formula & theory & remark & work of separation W$_{sep}$ [J m-2] \\
\hline
P42/mnm MgF2(101) on Amm2 BaTiO3(100) & ML-r2SCAN+rVV10 & this method failed a lab check & 1.13 \\
Pm-3m BaZrO3(100) on Fd-3m Ge(110), fit 3 & ML-r2SCAN+rVV10 & this method failed a lab check & 0.75 \\
tetragonal Ni$_{3}$P(110) deposited on tetragonal TeO$_{2}$(101) & ML-r2SCAN+rVV10 & this method failed a lab check & 0.97 \\
trigonal MgO$_{2}$H$_{2}$(0001) deposited on tetragonal Si$_{3}$Ge(210) [diamond structure (310)] & ML-r2SCAN+rVV10 & this method failed a lab check & 0.22 \\